Within ML-r2SCAN, Sc3MgHf (space group P21/m) is found to have an energy of formation of 0.04 eV/atom.
Fr3PuF7 (space group Cm) was studied in ML-r2SCAN+U, where its energy of formation equals -3.41 eV/atom.